CeFePTeO is known to have a room-temperature ML-estimated Debye temperature of 274 kelvin.

Near room temperature, the ML-estimated Debye temperature of Al₁.₉₉Fe₀.₀₁O₃ is 1200 K.

Key facts about BeGa₄Ir₂Rh
• ML-estimated Debye characteristic temperature: 330 K

Ta2.82Nb0.18Fe0.9S6 (P6322) (room temperature) — ML-estimated Debye temperature: 184 K

Product: HfPd₄Cd
ML-estimated Debye temperature Θ_D: 210 K

The ML-estimated Debye temperature θ_D of PrGeHg is 235 kelvin.

Lab notebook, p. 12: Mn₇Zr₃, ML-estimated characteristic Debye temperature = 428 kelvins

As for CeTi₄In, its ML-estimated characteristic Debye temperature is 427 kelvins.